ML-r²SCAN+rVV10 predicts that the Mo (110)/ML SnSe2 contact has a unrelaxed work of separation of 6.36 J/m².
ML-DFT (r2SCAN) predicts that scheelite-type LiGdMo2O8 in I-4, No. 82 has a mean linear thermal expansion at 300 K of 12.9 ppm/K.
ML-DFT (r2SCAN) predicts that the (010) surface of Hf2Ir3Si5 in Ibam has a work function of 4.42 eV.
ML-DFT (r2SCAN) predicts that glassy Al2O3-TeO2 (molar ratio 92.3:7.7) (remark: a learned potential made the glass) has a static dielectric constant of 8.9.
ML-DFT (r2SCAN) gives a neutral O monovacancy in VCo2O6 in P-31m, No. 162 (O-rich) a formation energy of 1.49 eV.
ML-DFT (r2SCAN) predicts that Zn-doped hcp-Co at 600 K has a free energy of segregation to grain boundaries of -0.13 eV.
ML-hybrid DFT (HSE06) predicts that Sn8Ge7IrF48 in Fmmm has an electronic permittivity of 2.46.
ML-rev-vdW-DF2 gives the (001) surface of Ta6RhPdSe in P4/nmm a work function of 4.22 eV.
ML-DFT (r2SCAN) predicts that the PdWSi(30-31) surface in P-62m, No. 189 has a surface energy of 2.04 J/m2.
ML-r²SCAN with HSE06 band edges predicts that Zr3Si2 on Ga2AsP(110) (remark: this method failed a lab check) has an electron barrier of 0.94 eV.
ML-r²SCAN+rVV10 with HSE06 band edges gives the scheelite ZrGeO4 (001)/cubic PbTe (100) heterointerface a valence offset (film less substrate) of -4.02 eV.
ML-r²SCAN+D3 gives glassy Se42S37Ga12Ge9 (remark: a learned potential made the glass) a predicted gap without tail states of 1.60 eV.
ML-DFT (r2SCAN) predicts that amorphous Si92Dy8 oxynitride with 35% N (remark: a learned potential made the glass) has a formation energy of -2.19 eV/atom.
ML-hybrid DFT (HSE06) gives Mg2BeO3 in P-62m an electronic permittivity of 2.88.
ML-DFT (r2SCAN) gives LaY2GaO6 in P-42m, No. 111 a hole mass of 2.09 m_e.
ML-HSE06 on a learned potential's paths gives diffusion of interstitial Mg in MgSc2S4 in C2/m, No. 12 (ion charge: 1, path: the easiest) a migration barrier of 1.02 eV.